Surrogate-model predictions

[surrogate r²SCAN+rVV10] ZrTe3 (001) on a NaF (100) substrate (remark: this method failed a lab check: work of separation): interfacial work of separation = 0.2 J/m²
[surrogate r²SCAN+rVV10] Ti2AlC (0001) on a La4Ti3O12 (01-12) substrate (remark: this method failed a lab check: work of separation): interfacial work of separation = 2.1 J/m²
[surrogate r²SCAN+rVV10] La2BiO2 (103) on a HfSe3 (10-1) substrate (remark: this method failed a lab check: work of separation): interfacial work of separation = 0.9 J/m²
[surrogate r²SCAN+rVV10] Pd (111) on a LaCuO2 (01-12) substrate (remark: this method failed a lab check: work of separation): interfacial work of separation = 1.5 J/m²
[surrogate r²SCAN+rVV10] ZnSnP2 (101) on a monoclinic Ga2O3 (100) substrate: interfacial work of separation = 0.4 J/m²
[surrogate r²SCAN+rVV10] K (110) on LiYF4 (112) (scheelite type) (remark: this method failed a lab check: a work of adhesion's change between two substrates): interfacial work of separation = 0.4 J/m²
[surrogate r²SCAN+rVV10] Sb2Te2Se (0001) on a MnTe (0001) substrate: interfacial work of separation = 0.3 J/m²
[surrogate r²SCAN+rVV10] Ag3PS4 (010) on a RbLaO2 (0001) substrate: interfacial work of separation = 0.3 J/m²
[surrogate r²SCAN+rVV10] P63/mmc Zn(0001) on P6/mmm TiB2(10-12): interfacial work of separation = 2.6 J/m²
[surrogate r²SCAN+rVV10] LaBO3 (011) on a MgNb2O6 (100) substrate: interfacial work of separation = 2.4 J/m²
[surrogate r²SCAN+rVV10] NiCl2 (0001) on a Nd2O3 (0001) substrate: interfacial work of separation = 0.3 J/m²
[surrogate r²SCAN+rVV10] Ag (111) on a Pt2Si (112) substrate: interfacial work of separation = 2.4 J/m²
[surrogate r²SCAN+rVV10] Fdd2 Au2O3(010) on R-3m KErS2(0001): interfacial work of separation = 0.8 J/m²
[surrogate r²SCAN+rVV10] BaPd (010) on a NbAs (101) substrate: interfacial work of separation = 1.7 J/m²
[surrogate r²SCAN+rVV10] V3B4 (112) on an Ag2BaSnSe4 (010) substrate (remark: this method failed a lab check: work of separation): interfacial work of separation = 1.6 J/m²
[surrogate r²SCAN+rVV10] La10Si8O3 (10-10) on a SnO2 (101) substrate (remark: this method failed a lab check: work of separation): interfacial work of separation = 2.9 J/m²
[surrogate r²SCAN+rVV10] P-6m2 NbN(10-10) on P63/mcm Zr5Ge3(10-10): interfacial work of separation = 3.5 J/m²
[surrogate r²SCAN+rVV10] Ni5Ge3 (100) on a Cr3Si (110) substrate: interfacial work of separation = 5.4 J/m²
[surrogate r²SCAN+rVV10] NbC (100) on a HfGeO4 (001) substrate (remark: this method failed a lab check: work of separation): interfacial work of separation = 0.8 J/m²
[surrogate r²SCAN+rVV10] Ta4N5 (100) on a Cr3Si (100) substrate: interfacial work of separation = 3.3 J/m²
[surrogate r²SCAN+rVV10] Cmc21 MoP2(010) on P4/mmm NbIr(100): interfacial work of separation = 3.3 J/m²
[surrogate r²SCAN+rVV10] cubic C (110) on a PbTi3O7 (100) substrate: interfacial work of separation = 0.7 J/m²
[surrogate r²SCAN+rVV10] FeCo (110) on a Li (110) substrate: interfacial work of separation = 2.1 J/m²
[surrogate r²SCAN+rVV10] β-Co (100) on a MoGe2 (100) substrate: interfacial work of separation = 3.3 J/m²